In place of calculations or measurements, all entries below give a machine-learned model's estimate of what the named method would yield. Some random noise has been added.

Here the work of adhesion (energy per area to part the interface into relaxed surfaces, leaving the impurity where the energy is lower) for gold(001) deposited over sulfur at 11.1 atoms per nm² on hafnium germanate (001) (remark: not checked against measurements) is given by ML-estimated r2SCAN as about 0.1 J/m².
Method: ML-estimated HSE06; property: binding energy (positive if they attract) (between neutral defects); structure: the La_Si–Zr_Si pair in elemental silicon; value: 2.6 eV.
The ML-estimated HSE06 E$_{b}$ (positive means attraction) for neutral defects for N on As's site next to O on As's site in cubic BAs (F-43m) is 1.20 eV.
Within the ML-estimated HSE06 approximation, the E_bind (neutral pair from neutral constituents, positive means attraction) for O on As's site next to Sn on B's site in cubic BAs (F-43m) takes the value about 2.2 eV.
The table lists the ML-estimated r2SCAN work of adhesion (energy per area to part the interface into relaxed surfaces, leaving the impurity where the energy is lower) for an overlayer of nickel(001) on β-gallia-type gallium oxide (010) with 0.86 ML of fluorine at the buried interface (remark: not checked against measurements) as 0.22 J/m².
ML-estimated HSE06 puts the vacancy-dopant cluster binding energy (amount by which the neutral cluster lies below all its isolated neutral parts) for the dopant-decorated vacancy ZnB2V in diamond cubic Si (Fd-3m) at 2.91 eV.
Modelling CuAu(101) in contact with tungsten dioxide (100) across an interface containing an amount of carbon equivalent to 1/2 ML (remark: not checked against measurements) with ML-estimated r2SCAN, one finds that the work of separation (relaxed, with the impurity staying on whichever surface gives the lower energy) is 0.76 J/m².
Method: ML-estimated r2SCAN+rVV10; property: film-substrate work of separation (including relaxation, with the impurity remaining on the surface where it is more stable); structure: copper(111) deposited over 3.6 atoms of boron per square nanometre on β-gallia-type gallium oxide (010) (remark: this method failed a lab check: a work of adhesion's change between two substrates); value: about 1.8 J/m².
In the ML-estimated HSE06 description of the Ru_i defect attached to a vacancy decorated with three B on adjacent substitutional sites in diamond-cubic Ge (Fd-3m) (remark: all defects neutral), the binding energy of the added interstitial is about 4.2 eV.
ML-estimated HSE06 predicts the association energy for neutral pair from neutral constituents (positive if bound) for Te on O's site next to interstitial Cl in alpha-quartz GeO2 (P3121) to be 1.16 eV.
At the ML-estimated r2SCAN level, the dopant segregation energy (positive if the dopant prefers the semiconductor interior to every interface site) for the carbon-on-Ge substitution at the interface that germanium(001) forms with Sc0.9Si0.1O1.55 (remark: an idealized interface; a learned potential made the glass) is about -0.4 eV.
Within the ML-estimated r2SCAN approximation, the dopant segregation energy (best interface site relative to the semiconductor interior, negative if the interface is preferred) for the Ti_i defect at the boundary between silicon(001) and a film of Ti3Sb (remark: an idealized interface) takes the value -2.2 eV.
The ML-estimated r2SCAN prediction for the segregation energy (final minus initial energy as the dopant leaves the semiconductor interior for the best interface site) of the lanthanum monogermanide/silicon(111) interface with substitutional phosphorus (remark: an idealized interface) is -1.78 eV.
Note on tantalum(110) on C-ended Ti3AlC(111) with a sheet density of 1.3e15 nitrogen atoms per cm² trapped beneath the film (remark: this method has passed no lab check, and failed one on pairs that react): relaxed work of separation with ML-estimated r2SCAN+rVV10 is about 3.9 J/m².
Using ML-estimated HSE06, we find that the E_bind (positive if bound) for neutral defects for the Pt_Ga–V_O pair in beta-gallium(III) oxide is 0.4 eV.
